Estimated by a model fitted to DFT

ML-estimated HSE06 run on monoclinic hafnium oxide (#14), complex formed by silicon at the hafnium position and a sodium interstitial (Si_{Hf}–Na_{i}) finished: complex binding energy (> 0 is attractive) for Si_{Hf}⁻¹ + Na_{i}⁺¹ -> (Si_{Hf}-Na_{i})⁰ = 1.07 eV